Learned estimates of DFT results.

Task: estimate the ML-r2SCAN+rVV10 result for Ga(SH)S in Pna21.
Answer: effective mass of electrons 0.5 m0

Task: estimate the ML-r2SCAN+rVV10 result for triclinic PdOBr2 in #2.
Answer: effective mass of electrons 0.9 m0